Q: What does ML-RPBE give for a (01-12)-oriented surface of LiNi3Al2 [P-3m1, #164]?
A: The RPBE ΔE_ads(*N) is -0.35 eV.